Task: estimate the ML-r²SCAN result for Hf3CSe2 (space group P4/mmm).
Answer: room-temperature resistivity 32.3 μΩ-cm

Task: estimate the ML-GGA-PBEsol result for TiVSi (space group #62).
Answer: room-temperature resistivity 34.3 μΩ-cm

Task: estimate the ML-GGA-PBEsol result for La3PS2 (space group #71).
Answer: room-temperature resistivity 15.6 μΩ-cm

Task: estimate the ML-r²SCAN result for HfMg3Zr2Zn3Ni3 (space group #216).
Answer: room-temperature resistivity 58 μΩ-cm

Q: What does ML-PBEsol + spin-orbit coupling give for SrPdPb (space group #189)?
A: The room-temperature resistivity is 52 μΩ-cm.

Q: What does ML-r²SCAN give for K3Co4Ag2As6 (space group #12)?
A: The room-temperature resistivity is 66 μΩ-cm.

Q: What does ML-r²SCAN give for BaErTe2 (space group #166)?
A: The room-temperature resistivity is 36.2 μΩ-cm.

Q: What does ML-r²SCAN give for Ag2CdSnSe4 (space group #10)?
A: The room-temperature resistivity is 87 μΩ-cm.